Properties predicted by machine learning for real and hypothetical materials (not simulated directly)

1. Y(0001) contact to BiOI monolayer: ML-r2SCAN+rVV10 unrelaxed work of separation 1.30 J/m²
2. BaCr$_{4}$Se$_{8}$ [No. 166]: ML-r2SCAN+rVV10 (remark: without LO-TO splitting) highest zone-center phonon 273 cm-1
3. CoTi2S4 [P31m], (0001) surface: ML-r2SCAN surface energy 0.39 J/m2
4. interface between BaGe$_{6}$ and 4H-SiC(0001): ML-r2SCAN interface energy 1.48 J/m²
5. YSiBO$_{5}$ [No. 55]: ML-r2SCAN (remark: without LO-TO splitting) highest zone-center phonon 1175 cm-1
6. YGa [No. 166]: ML-r2SCAN (remark: without LO-TO splitting) highest zone-center phonon 201 cm-1
7. Al0.25Ga0.75As/Al0.9375Ga0.0625As0.5Sb0.5 on In0.25Ga0.75As(001): ML-HSE06 + spin-orbit coupling (remark: this method failed a lab check) electron barrier from the first layer into the second 0.19 eV
8. I4/mmm TaNi2(001) on Fm-3m LiF(100): ML-r2SCAN+rVV10 (remark: this method failed a lab check) work of separation 0.45 J/m²
9. amorphous Ti75Si17Sc8 oxide: ML-r2SCAN+rVV10 (remark: a learned potential made the glass) formation energy -3.27 eV/atom
10. ZnAlCrS$_{4}$ [No. 160]: ML-r2SCAN and r2SCAN+rVV10 electronic permittivity 6.91
11. Fe$_{2}$Pd$_{2}$O$_{7}$ [No. 9]: ML-r2SCAN+U shear modulus 77 GPa
12. GeLaWO$_{5}$N [No. 9]: ML-r2SCANh electronic permittivity 4.37
13. TiBeSi [No. 194]: ML-r2SCAN resistivity at 300 K 14.0 μΩ cm
14. amorphous 69.8SnO$_{2}$-26ZrO$_{2}$-4.2B$_{2}$O$_{3}$ (mol%): ML-r2SCAN+rVV10 (remark: a learned potential made the glass) formation energy -2.26 eV/atom
15. TaPtGe [No. 62]: ML-r2SCAN bulk modulus 220 GPa
16. Na$_{6}$Sc$_{2}$AsP$_{3}$S$_{12}$ [No. 10]: ML-HSE06 predicted band gap 2.71 eV
17. Sb2Te2S [R-3m], F on S's site, in the growth that favours it most: ML-r2SCAN+rVV10 with HSE06 band edges (remark: further charges may be stable) formation energy with Fermi level in mid gap 0.80 eV
18. PbF$_{2}$(111) [Fm-3m]/BaTiO$_{3}$(100) [P4mm] stack: ML-r2SCAN+rVV10 with HSE06 band edges valence offset (film less substrate) -0.48 eV
19. As$_{2}$Te$_{3}$(001) [C2/m]/PbS(110) [Fm-3m] stack: ML-r2SCAN+rVV10 with HSE06 band edges valence offset (film less substrate) -0.07 eV
20. Ba$_{2}$Sr$_{3}$Ga$_{6}$O$_{14}$ [No. 99], temperature: 300: ML-r2SCAN mean lattice thermal conductivity with one isotope of each element at 300 K by the Boltzmann equation in r2SCAN 1.90 W/(m K)
21. CoAl(110) [Pm-3m] deposited on PrOI(001) [P4/nmm]: ML-r2SCAN+rVV10 with HSE06 band edges (remark: this method failed a lab check; 4f levels left out) electron barrier 1.63 eV
22. Mo(110) [Im-3m] deposited on BaCO$_{3}$(101) [Pnma]: ML-r2SCAN+rVV10 with HSE06 band edges (remark: this method failed a lab check) electron barrier 2.20 eV
23. ZnS$_{1-x}$Se$_{x}$ (x = 0.6875)–AlP heterointerface, pseudomorphic on Zn$_{0.625}$Cd$_{0.375}$Se(001): ML-HSE06 + spin-orbit coupling (remark: this method failed a lab check) hole barrier from the first layer into the second -0.19 eV
24. CuSc$_{2}$S$_{4}$ [No. 227]: ML-r2SCAN plasma frequency 2.26 eV